These calculated values have been blurred a little, so none is exact

Compound	System	Theory	Remark	Transition level (+4/+5) above E_v [eV]
monoclinic HfO2	C–Ta defect pair (CO–TaHf)	approximate HSE06 hybrid DFT	the host may rearrange around C_O–Ta_Hf(+5); C_O–Ta_Hf(+5) may not be converged	1.74